Task: estimate the ML-DFT (r2SCAN) result for the interface between crystalline Hf3AlN4 and a-HfSiO4, with 4.5 O/nm² at the interface (remark: a learned potential made the glass).
Answer: work of adhesion Wad for rigid separation 4.01 J/m^2

Task: estimate the ML-DFT (r2SCAN) result for a pair of In_Y and Y_In antisite defects in Y2In (space group P-62c, #190) (charge: 0).
Answer: formation energy of a pair of neighbouring anti-site defects 2.12 eV

Q: What does ML-r²SCAN+rVV10 give for amorphous Si24.1Al8.3Ca3.6O64.1 (remark: a learned potential made the glass)?
A: The tensile modulus is 73 GPa.

Task: estimate the ML-DFT (r2SCAN) result for a (11-20)-oriented surface of CoMnO3 (space group R3c, #161).
Answer: ionization potential (IP) 5.91 eV

Q: What does ML-DFT (r2SCAN) give for ordered Ti0.5Zr0.5Si (space group P21/m, #11)?
A: The estimated bandgap is 0.00 eV.

Q: What does ML-r²SCAN+U give for CuBaAuO4 (space group R-3m, #166) (at 300 K)?
A: The isotope-pure lattice thermal conductivity (LTC) is 4.1 W/(m·K).

Task: estimate the ML-DFT (r2SCAN) result for a (112)-oriented surface of Cr2Ni3Pt3 (space group Pmmm, #47).
Answer: work function 4.99 eV

Task: estimate the ML-DFT (r2SCAN) result for a (20-25)-oriented surface of TiW4C5 (space group P-6m2, #187).
Answer: work function 4.42 eV